Surrogate-model predictions

surrogate r²SCAN+rVV10 gives HfSi(210) [Pnma] on an YbIn(100) [Pm-3m] substrate a work of separation of 2.05 J/m². surrogate r²SCAN+rVV10 gives MoB₂(10-11) [R-3m] on an Y₂Si₂O₇(010) [C2/m] substrate (remark: this method failed a lab check: work of separation) a work of separation of 1.9 J/m². surrogate r²SCAN+rVV10 predicts that Sc₄C₃(100) [I-43d] on a Ba₄As₂O(001) [I4/mmm] substrate has a work of separation of 1.37 J/m². surrogate r²SCAN+rVV10 gives FeSi₂(110) [Cmce] on a GaSe(0001) [P-6m2] substrate a work of separation of 0.36 J/m². surrogate r²SCAN+rVV10 predicts that Pm-3m TiIr3(111) on Im-3m V(111) has a work of separation of 5.36 J/m². surrogate r²SCAN+rVV10 predicts that Os(0001) deposited on C-ended Ti₃AlC(111) (antiperovskite structure) (remark: this method has passed no lab check, and failed one on pairs that react) has a work of separation of 5.76 J/m². surrogate r²SCAN+rVV10 gives Nb₃Se₄(10-10) [P6₃/m] on a TiSi₂(010) [Cmcm] substrate a work of separation of 1.76 J/m². surrogate r²SCAN+rVV10 predicts that W₅Si₃(110) [I4/mcm] on a Ta₅Si₃(110) [I4/mcm] substrate has a work of separation of 5.82 J/m². surrogate r²SCAN+rVV10 gives V₃S(110) [I-42m] on a PbBr₂(100) [Pnma] substrate (remark: this method failed a lab check: work of separation) a work of separation of 0.79 J/m². surrogate r²SCAN+rVV10 gives Ag₂F(10-10) [P-3m1] on a PbS(110) [Fm-3m] substrate (remark: this method failed a lab check: work of separation) a work of separation of 0.91 J/m². surrogate r²SCAN+rVV10 predicts that Ta₂Si(101) [I4/mcm] on a Ta₂Ni(101) [I4/mcm] substrate has a work of separation of 6.58 J/m². surrogate r²SCAN+rVV10 predicts that ThRh₃(100) [Pm-3m] on a Ra(100) [Im-3m] substrate has a work of separation of 2.54 J/m². surrogate r²SCAN+rVV10 predicts that CdO(100) [Fm-3m] on a Ba₃GeO(010) [Pnma] substrate has a work of separation of 0.95 J/m². surrogate r²SCAN+rVV10 predicts that Ni₂In₃(01-11) [P-3m1] on a Mo(100) [Im-3m] substrate has a work of separation of 3.79 J/m². surrogate r²SCAN+rVV10 predicts that Fd-3m LiZn(100) on R-3m SrCN2(01-12) (remark: this method failed a lab check: work of separation) has a work of separation of 0.63 J/m². surrogate r²SCAN+rVV10 predicts that R-3m MgAl2Se4(0001) on Fm-3m RaF2(111) has a work of separation of 0.56 J/m². surrogate r²SCAN+rVV10 gives CoPt(001) [P4/mmm] on a Mo₅Si₃(100) [I4/mcm] substrate a work of separation of 4.87 J/m². surrogate r²SCAN+rVV10 gives R-3m PtTe(0001) on Pm-3m ScPt(111) a work of separation of 1.71 J/m². surrogate r²SCAN+rVV10 gives OsAl₂(001) [I4/mmm] on a GaO₂H(100) [Pnma] substrate a work of separation of 1.8 J/m². surrogate r²SCAN+rVV10 gives ZnSe₂(110) [Pa-3] on a Sr₂NI(10-14) [R-3m] substrate a work of separation of 0.82 J/m². surrogate r²SCAN+rVV10 predicts that Nb₃Sn(100) [Pm-3n] on a TbMg(100) [Pm-3m] substrate has a work of separation of 2.94 J/m². surrogate r²SCAN+rVV10 gives Pm-3m Fe4N(100) on I41/amd ThCl4(001) (remark: this method failed a lab check: work of separation) a work of separation of 0.94 J/m². surrogate r²SCAN+rVV10 predicts that CsICl₂(01-12) [R-3m] on a Zr₂N₂S(0001) [P6₃/mmc] substrate has a work of separation of 0.3 J/m². surrogate r²SCAN+rVV10 predicts that Pd₇Se₄(100) [P2₁2₁2] on a Ge₂ON₂(110) [Cmc2₁] substrate (remark: this method failed a lab check: work of separation) has a work of separation of 1.63 J/m².